Q: What does ML-r²SCAN with HSE06 band edges give for N on the Te site in monoclinic Al3Te5 (space group P2_1) (in the growth that favours it most) (remark: further charges may be stable)?
A: The formation energy with Fermi level in mid gap is 1.71 eV.

Task: estimate the ML-r2SCAN result for orthorhombic Sr2ScInSe5 (space group Cmc2_1).
Answer: hole mass 1.07 m_e

Task: estimate the ML-r2SCAN result for hexagonal LiGaC (space group P6_3/mmc) (remark: without LO-TO splitting).
Answer: highest zone-center phonon frequency 715 cm⁻¹

Task: estimate the ML-PBEsol result for hexagonal Mn21V2W3 (space group P-6m2).
Answer: resistivity at 300 K 114 μΩ cm

Q: What does ML-r²SCAN+rVV10 with HSE06 band edges give for 1L WSi2N4/Zr (0001) (remark: this method failed a lab check)?
A: The electron barrier is 0.41 eV.

Q: What does ML-r2SCAN give for a neutral N vacancy in Li3Mo6W4N11 (space group P4mm) (N-rich)?
A: The formation energy is 1.38 eV.

Q: What does ML-r2SCAN give for the a-SiO2/a-HfO2 heterostructure with a ternary oxide interlayer of 75 cation% Gd and 25 cation% Nd (remark: a learned potential made the glass; this method failed a lab check; the HfO2 is largely crystalline)?
A: The threshold shift is -0.485 V.

Task: estimate the ML-r²SCAN+rVV10 result for amorphous Ga54Zn27Zr17Sn2 oxide (remark: a learned potential made the glass).
Answer: density 5.35 g/cm³

Q: What does ML-r²SCAN+rVV10 give for a-Hf–Se (11 at.% Hf and 89 at.% Se) (remark: a learned potential made the glass)?
A: The density is 4.80 g/cm³.

Q: What does ML-r2SCAN give for monoclinic Nb3PtAs8 (space group P2/m)?
A: The predicted band gap is 0.00 eV.

Task: estimate the ML-r2SCAN result for ZrVSi on InAlAs2 (001).
Answer: interface energy 0.04 J/m²

Q: What does ML-HSE06 give for the (001) facet of tetragonal NaPuF4 (space group P4/mmm) (from the bulk band edges)?
A: The ionization potential is 5.07 eV.